These calculated values have been blurred a little, so none is exact.

Within approximate r2SCAN+rVV10 with HSE06 band edges, the conduction-band edge of BiOCl above that of SnSb<sub>2</sub>Te<sub>4</sub> for the bismuth oxychloride/SnSb<sub>2</sub>Te<sub>4</sub> vdW heterojunction comes to -0.89 eV.
What does approximate HSE give for the charge-state transition level (+8/+6) under the CBM of C replacing O next to an O monovacancy in bixbyite In<sub>2</sub>O<sub>3</sub> (Ia-3) (remark: C_O–v_O(+8) may not be converged; C_O–v_O(+6) may not be converged; the host may rearrange around C_O–v_O(+8))? about 2.4 eV.
We report the approximate r²SCAN pair binding energy (energy released on pairing) for Ge<sub>La</sub> (q = +1) + N<sub>O</sub> (q = +4) → (Ge<sub>La</sub>–N<sub>O</sub>) (q = +5) for Ge replacing La next to N replacing O in A-La<sub>2</sub>O<sub>3</sub> (remark: Ge_La–N_O(+5) may not be converged; N_O(+4) may not be converged) as 0.42 eV.
Modelling P on Si's site next to Sn on Ge's site in zinc-blende SiGe (F-43m, an ordered alloy) (remark: P_Si–Sn_Ge(+1) can rearrange into a lower defect; P_Si(+1) can rearrange into a lower defect; Sn_Ge(0) can rearrange into a lower defect) with approximate HSE, one finds that the pair binding energy (energy released on pairing) for neutral defects is about -0.10 eV.
In the approximate HSE description of Al on Ge's site next to N on O's site in α-quartz GeO2 (P3121), the charge-state transition level (+1/0) referenced to the VBM is about 1.89 eV.
Evaluating the interface separation energy for the zinc gallate (001) (spinel type)–tungsten(110) interface (remark: this method failed a lab check: a work of adhesion's change between two substrates) with approximate r2SCAN+rVV10 gives about 1.94 J/m².
For a system consisting of a chalcopyrite silver gallium telluride (101)/cubic tin telluride (110) heterostructure, the approximate r2SCAN+rVV10 with HSE06 band edges valence-band edge of AgGaTe<sub>2</sub> above that of SnTe is about -0.2 eV.
Result for Co(0001) on Si2N2O(010) (sinoite structure) (remark: this method failed its lab check), approximate r2SCAN+rVV10 level, interface separation energy: about 2.64 J/m².
